Machine-learning estimates, not calculations

According to ML-estimated r²SCAN+rVV10, the NbB2(11-20)/PtCoO2(0001) interface has a work of separation of 6.2 J/m².
At the ML-estimated r²SCAN+rVV10 level, P42/mmc PtS(112) on P42/mbc SeO2(100) shows a work of separation of 0.61 J/m².
At the ML-estimated r²SCAN+rVV10 level, P63/mmc Zr3Al3C5(0001) on P-3m1 BaMg2As2(10-11) (remark: this method failed a lab check: work of separation) shows a work of separation of 1.02 J/m².
At the ML-estimated r²SCAN+rVV10 level, the NbAu2(10-10)/Cu3Sn(001) interface shows a work of separation of 3.32 J/m².
At the ML-estimated r²SCAN+rVV10 level, the rhombohedral LaAlO3(0001)/MgB9N(0001) interface shows a work of separation of 1.76 J/m².
According to ML-estimated r²SCAN+rVV10, the CaPtO3(010)/GdVO4(100) interface has a work of separation of 1.21 J/m².
At the ML-estimated r²SCAN+rVV10 level, the TbZn(110)/Mo(100) interface shows a work of separation of 3.66 J/m².
At the ML-estimated r²SCAN+rVV10 level, Fm-3m LuS(100) on Fd-3m La2Zr2O7(110) (remark: this method failed a lab check: work of separation) shows a work of separation of 1.13 J/m².
At the ML-estimated r²SCAN+rVV10 level, the PbS(110)/Sr2GeSe4(010) interface shows a work of separation of 0.58 J/m².
According to ML-estimated r²SCAN+rVV10, Fm-3m Ag(110) on Pnma Sr2Ge(010) (remark: this method failed a lab check: work of separation) has a work of separation of 1.7 J/m².
According to ML-estimated r²SCAN+rVV10, P21/m TiS3(10-1) on R-3m CdCl2(0001) has a work of separation of 0.24 J/m².
According to ML-estimated r²SCAN+rVV10, the CaMg2As2(10-11)/SnSe2(0001) interface has a work of separation of 0.45 J/m².
According to ML-estimated r²SCAN+rVV10, the Pb(111)/HfS2(0001) interface (remark: this method failed a lab check: work of separation) has a work of separation of 0.48 J/m².
At the ML-estimated r²SCAN+rVV10 level, the Pt3Ge(211)/tetragonal GeO2(100) interface (remark: this method failed a lab check: work of separation) shows a work of separation of 0.8 J/m².
According to ML-estimated r²SCAN+rVV10, the Lu2Ti2O7(100)/LiOH(001) interface has a work of separation of 0.75 J/m².
According to ML-estimated r²SCAN+rVV10, the Al(111)/Ba3SnO(100) interface has a work of separation of 1.31 J/m².
According to ML-estimated r²SCAN+rVV10, the PtSe2(0001)/Sr2Ru3O10(100) interface has a work of separation of 0.37 J/m².
According to ML-estimated r²SCAN+rVV10, the Ni5Ge3(110)/Hf(10-11) interface has a work of separation of 4.27 J/m².
At the ML-estimated r²SCAN+rVV10 level, the RuAl(110)/Ni3Ge(100) interface shows a work of separation of 4.85 J/m².
According to ML-estimated r²SCAN+rVV10, the DyH2(110)/Pd7Se4(010) interface has a work of separation of 2.66 J/m².
According to ML-estimated r²SCAN+rVV10, the TiSb2(101)/MgMoO4(110) interface (remark: this method failed a lab check: work of separation) has a work of separation of 0.66 J/m².
According to ML-estimated r²SCAN+rVV10, the cubic HfO2(110)/InTaO4(010) interface has a work of separation of 1.76 J/m².
According to ML-estimated r²SCAN+rVV10, the cubic BN(100)/KLaO2(10-14) interface has a work of separation of 3.34 J/m².
At the ML-estimated r²SCAN+rVV10 level, the CaMg2N2(0001)/OsSb2(010) interface shows a work of separation of 0.68 J/m².
At the ML-estimated r²SCAN+rVV10 level, Ima2 Ba2In2O5(100) on I4/mmm Ba2ZrO4(001) shows a work of separation of 1.3 J/m².
At the ML-estimated r²SCAN+rVV10 level, the Sr2Ge(001)/AgAlS2(110) interface shows a work of separation of 1.16 J/m².
At the ML-estimated r²SCAN+rVV10 level, the SrSn(001)/TbVO4(100) interface (remark: this method failed a lab check: work of separation) shows a work of separation of 0.86 J/m².
At the ML-estimated r²SCAN+rVV10 level, P63/mmc Tc(10-11) on Pnma BaBr2(101) (remark: this method failed a lab check: work of separation) shows a work of separation of 0.86 J/m².
At the ML-estimated r²SCAN+rVV10 level, Pm-3m ScRh3(111) on Fm-3m Ir(100) shows a work of separation of 5.16 J/m².
At the ML-estimated r²SCAN+rVV10 level, Pnnm Pd2B(010) on P63/mmc Nd(0001) shows a work of separation of 3.14 J/m².
According to ML-estimated r²SCAN+rVV10, R-3m BaNiF6(10-10) on P4/mbm KAlF4(001) has a work of separation of 0.2 J/m².
At the ML-estimated r²SCAN+rVV10 level, the Ag2F(10-10)/MgTe(10-10) interface (remark: this method failed a lab check: work of separation) shows a work of separation of 1.15 J/m².